Machine-learning estimates, not calculations

At the ML-r²SCAN+rVV10 level, hexagonal Mg (0001)/trigonal SiTe$_2$ (0001) shows a work of separation of 1.08 J/m².
According to ML-r²SCAN+rVV10, cubic SiC$_2$N$_4$ (100)/trirutile ZnSb$_2$O$_6$ (100) has a work of separation of 1.98 J/m².
At the ML-r²SCAN+rVV10 level, Fm-3m Al(100) on Pm-3m SrMg(100) shows a work of separation of 1.76 J/m².
According to ML-r²SCAN+rVV10, Cmcm YGe(111) on Pnma Cr3C2(100) has a work of separation of 3.17 J/m².